# A fitted model's guesses for known or invented materials

crystal	space group	case	functional	remark	result
Sn₀.₆₆Mg₀.₃₄Ox glass	-	-	ML-r2SCAN+rVV10	a learned potential made the glass	formation energy -2.1 eV/atom
YSi (010)/hexagonal MoS₂ (0001)	-	-	ML-r2SCAN+rVV10 with HSE06 band edges	this method failed a lab check	electron barrier 0.5 eV
YMg3Pt2	Pmc21	(110) surface	ML-RPBE	-	adsorption energy of O by RPBE -1.9 eV
Ca₁₁Ti₂₄Si₂O₂₂	No. 166	-	ML-DFT-PBEsol	-	predicted band gap 0.0 eV
SiYBOx glass (Si:Y:B = 77:20:3)	-	-	ML-DFT-r2SCAN	a learned potential made the glass	static dielectric constant 6.0
amorphous La61Sc22Se17 oxide	-	-	ML-DFT-r2SCAN	a learned potential made the glass	formation energy -3.2 eV/atom
amorphous SiO₂/HfO₂ stack with an oxide layer whose cations are 50% actinium and 50% promethium	-	-	ML-DFT-r2SCAN	a learned potential made the glass; this method failed a lab check; the HfO2 is largely crystalline	threshold shift -0.58 V
W	Im-3m	dilute Ti solute	ML-DFT-r2SCAN	-	heat of solution from its element -0.7 eV